Rough figures, taken from calculations and perturbed at random

{"compound": "β-Ga2O3", "system": "N on O's site next to S on O's site", "method": "approximate HSE06", "complex binding energy for total charge +1 [eV]": 1.94}
{"compound": "wurtzite GaN", "system": "Al_Ga-Zn_Ga pair", "method": "approximate HSE06", "binding energy of the neutral pair [eV]": 0.04}
{"compound": "alpha-quartz SiO2", "space_group": "P3221", "system": "nearest-neighbour configuration of substitutional Mg on the Si site and Al at a site normally held by Si", "method": "approximate HSE06", "binding energy (positive if they attract) (Al_Si(-1) + Mg_Si(-1) → Al_Si–Mg_Si(-2)) [eV]": -0.45}
{"compound": "monoclinic ZrO2", "space_group": "P21/c", "system": "single Y atom replacing Zr next to Si substituting for Zr", "method": "approximate HSE06", "remark": "the host may rearrange around Si_Zr–Y_Zr(+1)", "binding energy (positive if they attract) (Si_Zr(+1) + Y_Zr(0) → Si_Zr–Y_Zr(+1)) [eV]": 0.3}
{"compound": "4H-SiC", "system": "Sc substituting for Si next to a vacancy on the Si site", "method": "approximate HSE06", "remark": "Sc_Si–v_Si(0) can rearrange into a lower defect; the host may rearrange around Sc_Si–v_Si(0); Sc_Si–v_Si can rearrange into a lower defect; v_Si can rearrange into a lower defect", "complex binding energy for total charge 0 [eV]": 0.62}
{"compound": "cubic Sc2O3", "space_group": "Ia-3", "system": "nearest-neighbor pair of substitutional Mg on the Sc sublattice and a Mg_Sc substitution", "method": "approximate HSE06", "pair binding energy (Mg_Sc(-1) + Mg_Sc(-1) → Mg_Sc–Mg_Sc(-2)) [eV]": -0.62}
{"compound": "polar orthorhombic HfO2", "system": "V_O-V_O complex", "method": "approximate HSE06", "binding energy at E_F = mid-gap [eV]": -0.32}
{"compound": "2H-WS2", "system": "C on S's site next to a vacancy of W", "method": "approximate HSE06", "binding energy (positive if they attract) (between neutral defects) [eV]": 2.1}